Neural-network predictions (not calculations).

Calculations on MnRu6Si2 (P-62m) with ML-DFT-r2SCAN yield a log moment slope with log volume of 1.84.
With ML-r2SCAN+rVV10, we obtain for Co3Se4S2 (P-6m2) a log moment slope with log volume of 1.50.
Calculations on SrMn(SO4)2 (R-3, No. 148) with ML-r2SCAN+U yield a log moment slope with log volume of 0.02.
With ML-DFT-r2SCAN, we obtain for V6Cr5Ni (Immm) a log moment slope with log volume of 4.81.
Calculations on Zr2Mn2IrPd (Imma) with ML-DFT-r2SCAN yield a log moment slope with log volume of 1.07.
Calculations on Ce2Hf6Mg3Co8Au (P21, No. 4) with ML-DFT-r2SCAN yield a log moment slope with log volume of 3.03.
With ML-DFT-r2SCAN, we obtain for Y2Mn3RhGe4 (P-4m2) a log moment slope with log volume of 0.78.